# Surrogate-model predictions for materials that may not exist

Within ML-r2SCAN+U, a (103) slab of Li$_{2}$O$_{6}$Ti$_{3}$ in Fddd, No. 70 is found to have an E$_{surf}$ of 0.96 J m-2.
amorphous Zr$_{0.6}$Si$_{0.4}$O$_{1.71}$N$_{0.19}$ on a 1L WSe$_{2}$ substrate was studied in ML-r2SCAN with hybrid band edges (remark: a learned potential made the glass; this method failed a lab check), where its electron barrier height equals 1.13 eV.